Learned estimates of DFT results for possibly hypothetical materials (not first-principles results):

Formula & Space group & Method & Result \\
\hline
monoclinic Ca$_{3}$La$_{4}$O$_{9}$ & Cc, monoclinic & ML-r2SCAN & ΔH$_{f}$ -3.45 eV atom⁻¹ \\
(110)-oriented tetragonal Hg$_{5}$Os$_{3}$Re$_{2}$Ti$_{6}$ surface & P4/mmm, tetragonal & ML-r2SCAN+rVV10 & work function Φ 4.52 eV \\